Estimates for ideal, clean interfaces

Compound & Functional & Remark & W_sep [J m-2] \\
\hline
hexagonal Ti2GaN(10-10) on top of cubic Al(100) & ML-r2SCAN+rVV10 & - & 1.7 \\
cubic Co2MnGe(111) on top of cubic ScPt3(100) & ML-r2SCAN+rVV10 & - & 4.5 \\
tetragonal BaCu2O2(112) on top of cubic NaBr(100) & ML-r2SCAN+rVV10 & - & 0.5 \\
cubic ZrIr3(111) on top of cubic Cr3Si(111) & ML-r2SCAN+rVV10 & - & 5 \\
Os(0001) on top of ThO2(110) (fluorite type) & ML-r2SCAN+rVV10 & this method failed a lab check: a work of adhesion's change between two substrates & 1.1 \\
Pt3Sn(111) on top of Mo2N(101) (anti-anatase type) & ML-r2SCAN+rVV10 & this method has passed no lab check, and failed one on pairs that react & 3.1 \\
Pm-3m Pd3Sn(110) on Fd-3m ZrW2(110) & ML-r2SCAN+rVV10 & - & 5.2 \\
tetragonal In(101) on top of tetragonal Pd4S(001) & ML-r2SCAN+rVV10 & - & 3.1 \\
P6/mmm CoSn(20-21) on Cmmm Ta5B6(010) & ML-r2SCAN+rVV10 & - & 4 \\
Ama2 Sr2SnS4(010) on F-43m InP(110) & ML-r2SCAN+rVV10 & - & 0.7 \\
TiN(001) on top of VC(001) (rock salt type) & ML-r2SCAN+rVV10 & this method has passed no lab check, and failed one on pairs that react & 1.5 \\
F-43m GaP(110) on C2/c CaGa4O7(110) & ML-r2SCAN+rVV10 & - & 1.5 \\
Im-3m Mo(100) on Ccce AuSn4(010) & ML-r2SCAN+rVV10 & - & 3.5 \\
Pm-3m ScRh3(100) on Fm-3m Al(110) & ML-r2SCAN+rVV10 & - & 5.4 \\
trigonal Sb2Te(0001) on top of trigonal Er2O2Se(0001) & ML-r2SCAN+rVV10 & this method failed a lab check: work of separation & 0.3 \\
trigonal SiTe2(10-10) on top of tetragonal In(101) & ML-r2SCAN+rVV10 & - & 0.3 \\